K3Rb6Fe4F21 in P4/mmm was studied in ML-hybrid DFT (HSE06), where its estimated band gap equals 5.0 eV.

NiCr3(PO4)4 in Pm was studied in ML-hybrid DFT (HSE06), where its estimated band gap equals 1.1 eV.

Within ML-hybrid DFT (HSE06), Cu2BeGeS4 in I-4 is found to have an estimated band gap of 2.2 eV.

LiNb10O18 in P21/c was studied in ML-hybrid DFT (HSE06), where its estimated band gap equals 0.5 eV.

Within ML-hybrid DFT (HSE06), Ra2PaWO6 in Fm-3m is found to have an estimated band gap of 1.6 eV.

Within ML-HSEsol, CaBe7Sn8As16 in I-4 is found to have an estimated band gap of 1.1 eV.

K2Na4Mg4Be2O9 in P21/c was studied in ML-hybrid DFT (HSE06), where its estimated band gap equals 4.5 eV.

Within ML-hybrid DFT (HSE06), WRh4Ni in F-43m is found to have an estimated band gap of 0.0 eV.

Within ML-hybrid DFT (HSE06), SrNi3(CO3)4 in R32 is found to have an estimated band gap of 5.1 eV.

Within ML-hybrid DFT (HSE06), Mn2IrGe in P4/mmm is found to have an estimated band gap of 0.0 eV.

TiGe2Se4 in Pbam was studied in ML-DD-r2SCANH with spin-orbit coupling, where its estimated band gap equals 0.9 eV.

Within ML-hybrid DFT (HSE06), ZrO(NO3)2 in Pc is found to have an estimated band gap of 4.8 eV.